ML-r²SCAN+U and HSE06 predicts that BiBF6 in R-3 has a static dielectric constant of 10.1. ML-DFT-r2SCAN gives Al72O71N24Se in Cm a static dielectric constant of 8.6. ML-DFT-r2SCAN predicts that Rb2AlH2F3 in Cmmm has a static dielectric constant of 6.36. ML-r²SCAN and r²SCAN+rVV10 gives GaCoTe3 in R3m a static dielectric constant of 18.1. ML-r²SCAN and r²SCAN+rVV10 predicts that In4SnSe7 in Pc has a static dielectric constant of 14.0. ML-r²SCAN+U predicts that Na3Li16PuO20 in P-1 has a static dielectric constant of 10.5. ML-r²SCAN and r²SCAN+rVV10 gives MgHg2ZnTe4 in I-42m a static dielectric constant of 14.1. ML-PBEsol+U predicts that CuHfF6 in Immm has a static dielectric constant of 6.7. ML-DFT-r2SCAN gives NiHgS2 in Cm a static dielectric constant of 18.5. ML-DFT-r2SCAN predicts that CaY9Sc3O19 in P63mc has a static dielectric constant of 15.1. ML-r²SCANh predicts that RbHI2 in P21/c has a static dielectric constant of 6.6. ML-r²SCAN and r²SCAN+rVV10 predicts that K2La3Ga3Br8Cl8 in C2/m has a static dielectric constant of 7.9. ML-DFT-r2SCAN gives Sr8ZrTiN8 in P21 a static dielectric constant of 17.3. ML-r²SCAN0 predicts that SmF3 in P-3c1 has a static dielectric constant of 11.7. ML-DFT-r2SCAN gives RbMgPO4 in Pnma a static dielectric constant of 6.41. ML-DFT-r2SCAN predicts that Sr3B2O6 in C2/c has a static dielectric constant of 9.3. ML-PBEsol+U predicts that V5O6 in P-1 has a static dielectric constant of 20.0. ML-r²SCAN and r²SCAN+rVV10 gives Ag2C6H4O8S2·2H2O in P-1 a static dielectric constant of 5.71. ML-r²SCAN and r²SCAN+rVV10 gives As2TeSe2 in P21/c a static dielectric constant of 14.7. ML-r²SCAN and r²SCAN+rVV10 predicts that C2F2O4Pb in P212121 has a static dielectric constant of 11.9. ML-r²SCAN and HSE06 predicts that Y2HgO4 in Cmc21 has a static dielectric constant of 15.8. ML-DFT-r2SCAN gives SbNO5 in C2 a static dielectric constant of 6.7. ML-r²SCAN and HSE06 gives Sr4TiO6 in R-3c a static dielectric constant of 23.3. ML-DFT-HSE06 gives SrPdOF4 in Pca21 a static dielectric constant of 7.6.